Machine-learning estimates, not calculations

formula	symmetry	system	method	result
theta-Al2O3	C2/m	Ni on Al's site next to Sn on Al's site	surrogate hybrid DFT (HSE06)	binding energy (positive if they attract) (Ni_Al(0) + Sn_Al(+1) → Ni_Al–Sn_Al(+1)) -0.02 eV
m-HfO2	-	Na–Si complex (Na_{Hf}–Si_{Hf})	ML-estimated hybrid DFT (HSE06)	binding energy (positive if they attract) (Na_Hf(+1) + Si_Hf(0) → Na_Hf–Si_Hf(+1)) 1.44 eV
monoclinic Ga2O3	-	vacancy–N complex (V_{Ga}–N_{i})	ML-hybrid DFT (HSE06)	binding energy (positive if they attract) (Fermi level at mid-gap) 3.53 eV
Si-I	-	C–Cr complex (C_{i}–Cr_{i})	ML-hybrid DFT (HSE06)	binding energy (positive if they attract) (between neutral defects) 2.21 eV
3C-CSi	-	N–Ru complex (N_{Si}–Ru_{C})	ML-hybrid DFT (HSE06)	binding energy (positive if they attract) (Fermi level at mid-gap) 1.18 eV